a-Al0.65Si0.19Nb0.16O1.755 / ML-r2SCAN (remark: a learned potential made the glass) / ε_s: 9
a-Si0.75Ba0.25OxNy (N/(N+O) = 0.28) / ML-r2SCAN (remark: a learned potential made the glass) / ε_s: 9
a-Si0.18B0.4C0.12N0.3 (density 2.284 g/cm³) / ML-r2SCAN (remark: a learned potential made the glass) / ε_s: 10
a-Ge7Se16Si12Te65 / ML-r2SCAN (remark: a learned potential made the glass) / ε_s: 20
a-Hf0.92Pb0.08O1.92 / ML-r2SCAN (remark: a learned potential made the glass) / ε_s: 20
a-Y0.51Si0.3Hf0.19OxNy (N/(N+O) = 0.5) / ML-r2SCAN (remark: a learned potential made the glass) / ε_s: 18
amorphous Si82Ca18 oxynitride with 43% N / ML-r2SCAN (remark: a learned potential made the glass) / ε_s: 8
a-Y0.69Ta0.31O1.81 / ML-r2SCAN (remark: a learned potential made the glass) / ε_s: 20
amorphous Sr48Si43Zr9 oxide / ML-r2SCAN (remark: a learned potential made the glass) / ε_s: 10
amorphous 48.6HfO2·20.3Ta2O5·14.9Nb2O5·16.2GeO2 / ML-r2SCAN (remark: a learned potential made the glass) / ε_s: 17
a-Ta0.5Al0.27Hf0.23O2.115 / ML-r2SCAN (remark: a learned potential made the glass) / ε_s: 15
a-Y0.69Zr0.24Hf0.07O1.655 / ML-r2SCAN (remark: a learned potential made the glass) / ε_s: 20
a-Mg0.47Ge0.45Si0.08O1.53 / ML-r2SCAN (remark: a learned potential made the glass) / ε_s: 9
a-Si0.74Zr0.26OxNy (N/(N+O) = 0.69) / ML-r2SCAN (remark: a learned potential made the glass) / ε_s: 12
a-Hf0.62Lu0.27La0.11O1.81 / ML-r2SCAN (remark: a learned potential made the glass) / ε_s: 19
a-As13Se25Sn50Ti12 / ML-r2SCAN (remark: a learned potential made the glass) / ε_s: 29